Rough figures, taken from calculations and perturbed at random

At the approximate HSE06 level, the first-neighbour pair formed by H at an interstitial site and substitutional F on the O site in polar orthorhombic HfO2 [Pca21] shows a binding energy (positive if they attract) (F_O(+1) + H_i(-1) → F_O–H_i(0)) of 0.49 eV.

At the approximate HSE06 level, the B_Ga-In_Ga pair in zinc-blende GaAs [F-43m] shows a complex binding energy with E_F at the conduction band's bottom of 0.25 eV.

At the approximate HSE06 level, aluminum substituting for zirconium next to titanium substituting for hafnium in HfZrO4 [Pc] (an ordered alloy) shows a binding energy (positive if they attract) (Al_Zr(-1) + Ti_Hf(0) → Al_Zr–Ti_Hf(-1)) of 0.11 eV.

At the approximate HSE06 level, a nearest-neighbor pair of phosphorus replacing a silicon atom and carbon on the silicon site in 3C-SiC shows a complex binding energy for total charge +1 of -0.23 eV.

At the approximate HSE06 level, the F_O-V_Al pair in α-Al2O3 (remark: the host may rearrange around F_O–v_Al(+2); the host may rearrange around v_Al(+1); v_Al can rearrange into a lower defect) shows a complex binding energy, F_O(+1) + v_Al(+1) → F_O–v_Al(+2) of 0.79 eV.

According to approximate HSE06, Ca replacing a Ga atom paired with Ti in place of one Ga atom in β-Ga2O3 [C2/m] has an energy lowering upon pairing, Ca_Ga(-1) + Ti_Ga(+1) → Ca_Ga–Ti_Ga(0) of 0.64 eV.

At the approximate HSE06 level, the Li_Zn-F_i pair in InGaZnO4 [P2/m] (an ordered alloy) (remark: Li_Zn–F_i(0) can rearrange into a lower defect; Li_Zn–F_i can rearrange into a lower defect; F_i can rearrange into a lower defect) shows a binding energy of the complex formed via Li_Zn(0) + F_i(0) → Li_Zn–F_i(0) of 0.92 eV.

According to approximate HSE06, calcium replacing a gallium atom paired with a Sn_Ga substitution in wurtzite GaN [P63mc] has a binding energy with pair and constituents neutral of 3.47 eV.

According to approximate HSE06, the In vacancy as a nearest neighbour of a single Si atom replacing In in ZB InP (remark: Si_In–v_In can rearrange into a lower defect; v_In can rearrange into a lower defect) has a complex binding energy for total charge 0 of 0.15 eV.

According to approximate HSE06, a vacancy on the sulfur site beside substitutional titanium on the molybdenum sublattice in 2H-MoS2 has an energy gain upon Ti_Mo(-2) + v_S(0) → Ti_Mo–v_S(-2) of -0.32 eV.

At the approximate HSE06 level, the nearest-neighbour pair of substitutional Be on the Al site and Be substituting for Al in zinc-blende AlAs shows a complex binding energy, Be_Al(-1) + Be_Al(-1) + 2 h⁺ → Be_Al–Be_Al(0) of 0.27 eV.

At the approximate HSE06 level, Al on La's site next to Si on La's site in hexagonal La2O3 shows a binding energy (attraction positive) for Al_La(0) + Si_La(+1) → Al_La–Si_La(+1) of -0.58 eV.

At the approximate HSE06 level, the As_Ge-Sn_Ge complex in germanium shows a Fermi-level-dependent binding energy at the conduction band's bottom of 0.01 eV.

According to approximate HSE06, the nearest-neighbour configuration of one Ta atom in place of a host Sn atom and Zn occupying one Sn site in rutile SnO2 [P42/mnm] has a defect-pair binding energy for Ta_Sn(+1) + Zn_Sn(0) → Ta_Sn–Zn_Sn(+1) of 0.49 eV.

According to approximate HSE06, a nearest-neighbor pair of substitutional Si on the C sublattice and a Be atom occupying a C site in diamond has a binding energy with pair and constituents neutral of 3.34 eV.

According to approximate HSE06, Hf substituting for Al next to Ti replacing an Al atom in wurtzite AlN has an energy gain upon Hf_Al(+1) + Ti_Al(0) → Hf_Al–Ti_Al(+1) of -0.32 eV.